Predictions of a model fitted to DFT for materials that may not exist:

compound	functional	free energy of segregation to grain boundaries [eV]
tellurium in cobalt at 600 K	ML-r2SCAN	-0.85
antimony in silver at 500 K	ML-r2SCAN	-0.18